Approximate values: calculated results with some random noise added.

Note that the approximate r²SCAN+rVV10 unrelaxed separation energy per unit area for the 1L-SnSe2/TaSe2 interface is about 0.2 J/m2.
If you need the electron Schottky barrier for a film of Rh(001) on AlN(11−20), approximate r²SCAN+rVV10 with HSE06 band edges gives about 3.23 eV.
The approximate HSE06 prediction for the pair binding energy (neutral pair from neutral constituents, isolated defects minus complex) of a vacancy of O next to interstitial H in rutile SnO2 (P42/mnm) (remark: the atom fills the vacancy) is about 0.8 eV.
If you need the migration barrier along [1 0 0] for migration of the silver interstitial in ordered ferroelectric Hf0.5Zr0.5O2 (Pc, #7, q = +1), approximate HSE06 gives 0.8 eV.
